Estimates, from a fitted model

ML-estimated lattice parameter a [Å]:
CaGd2Ge2 (space group #127): 7.78
Fe3Cu (space group #223): 3.908
Zn12Nb (space group #139): 8.39
Hf0.9Cu0.1 (space group #194): 7.07
NaYTe2O8 (space group #88): 5.576
TmSiPb (space group #194): 4.195
Na3TaS8 (space group I-42m): 8.11
Ni0.4Pd0.6As (space group #194): 3.914
Sr0.7Ca0.3TiO3 (space group #99): 4.031
Co2CrAl4Ge2 (space group I4/mmm): 6.51
NaAlNiCl6 (space group #227): 8.47
K2MgTiS4 (space group #225): 8.43
LaCuC (space group #189): 4.202
Cr4Ir8Yb (space group I4/mmm): 6.017
Sr5Re3NO18 (space group #185): 7.75
Si0.6N0.4 (space group #229): 7.05
EuAsO3 (space group #162): 6.37
CoMgMn4O8 (space group #227): 8.71
HfTaNbC3 (space group #225): 3.978
GdTlCu2 (space group #225): 6.64
Zr0.94Hf0.06C0.96 (space group Fm-3m): 5.141
DySeF (space group #129): 3.996
Sc2CuRh5B2 (space group #127): 9.47
Yb0.9As0.17Sn5.83Pd6 (space group #191): 6.47